1. orthorhombic NbCoGe2 (niobium cobalt germanide) (Amm2): ML-r2SCAN meta-GGA C11 265 GPa
2. tunisite (NaCa2Al4(CO3)4(OH)8Cl): ML-r²SCAN+rVV10 C66 44.6 GPa
3. triclinic MnIn2TeS3 (P1): ML-r²SCAN+rVV10 vibrational free energy F_vib at T = 50 K 31.1 meV per atom
4. hexagonal Ba2Cu15Si6Au6 (P-62m): ML-r2SCAN meta-GGA VLT (10 nm film) 28.2 %
5. BeSnSeO6 (P312): ML-r2SCAN meta-GGA piezoelectric coefficient d33 maximized over crystal orientation 0.5 pC/N
6. AcLa3CrH8O5 (C2/c): ML-r²SCAN+U+rVV10 shifted to the HSE06 gap optical anisotropy Δn in the long-wavelength limit 0.057
7. Sc6AsPO4 (Immm): ML-r2SCAN meta-GGA universal anisotropy factor AU 0.37
8. tetragonal BiNaTe2 (bismuth sodium telluride) (P-421m): ML-r²SCAN+rVV10 and r²SCAN vibrational frequency with the highest IR intensity 70 cm⁻¹
9. rhombohedral Ir-Au-Bi compound Ir3AuBi8 (R-3): ML-r²SCAN+rVV10 maximum plasma energy ħω_p 3.32 eV
10. MgPtGe3 (P2/m): ML-r2SCAN meta-GGA C44 32.8 GPa
11. ZrO2-Nb2O5-MgO-ZnO glass (molar ratio 60.3:11.7:17.9:10.1): ML-r²SCAN+rVV10 (remark: a learned potential made the glass) average cation coordination number 6.00
12. triclinic RbH2PO4 (P1): ML-r2SCAN meta-GGA maximum shear piezoelectric coefficient d 7.8 pC/N